Machine-learning estimates, not calculations

ML-estimated r2SCAN+rVV10 run on P-3m1 MgBe2N2(10-11) on Pm-3m KMgF3(110) finished: work of separation = 0.65 J/m²
ML-estimated r2SCAN+rVV10 run on MoTe2 (0001) (P63/mmc)/Ba2ZnN2 (101) (I4/mmm) interface finished: work of separation = 0.41 J/m²
ML-estimated r2SCAN+rVV10 run on Pm-3m PrB6(111) on Fd-3m YRh2(111) finished: work of separation = 2.78 J/m²
ML-estimated r2SCAN+rVV10 run on Na(110) on Mo-ended Mo3Si(110) (A15 structure) (remark: this method has passed no lab check, and failed one on pairs that react) finished: work of separation = 1.42 J/m²
ML-estimated r2SCAN+rVV10 run on Nb2AlC (0001) (P63/mmc)/GdAlO3 (110) (Pnma) interface (remark: this method failed a lab check: work of separation) finished: work of separation = 2.14 J/m²
ML-estimated r2SCAN+rVV10 run on Ca2SnO4 (010) (Pbam)/GaN (111)B (F-43m) interface finished: work of separation = 2.43 J/m²
ML-estimated r2SCAN+rVV10 run on PtS (001) (P42/mmc)/CsCuO (100) (Cmcm) interface finished: work of separation = 0.68 J/m²
ML-estimated r2SCAN+rVV10 run on Cu (111)/WB (112) (remark: this method has passed no lab check, and failed one on pairs that react) finished: work of separation = 3.39 J/m²